{"compound": "As3H6O12Sc", "space_group": "R3c", "method": "ML-r2SCAN", "highest figure of merit for piezoelectric energy harvesting [GPa]": 1.08}
{"compound": "AgBiMo2O8", "space_group": "P1", "method": "ML-PBEsol+U", "highest figure of merit for piezoelectric energy harvesting [GPa]": 7.24}